These calculated values have been blurred a little, so none is exact

monoclinic HfO2 in P21/c, magnesium in place of one hafnium atom beside substitutional lanthanum on the hafnium sublattice / approximate HSE06 (remark: the host may rearrange around La_Hf–Mg_Hf(0)) / defect-pair binding energy for La_Hf(0) + Mg_Hf(0) → La_Hf–Mg_Hf(0): 1.14 eV
4H-SiC, first-neighbour pair formed by the Sc_Si substitutional defect and H at an interstitial site / approximate HSE06 / binding energy for all-neutral constituents: 3.76 eV